Surrogate-model predictions

{"compound": "Ge-I", "system": "pair made of N at a substitutional site and Te at a substitutional site", "method": "estimated HSE06", "binding energy E_b (N_Ge^{-} + Te_Ge^{2+} → (N_Ge-Te_Ge)^{+}, isolated defects minus complex) [eV]": 1.77}
{"compound": "h-BN", "space_group": "P63/mmc", "system": "pair made of a C atom occupying a N lattice site and a Si atom occupying a B lattice site", "method": "estimated HSE06", "binding energy E_b (C_N^{-} + Si_B^{+} → (C_N-Si_B)^{0}, isolated defects minus complex) [eV]": 1.89}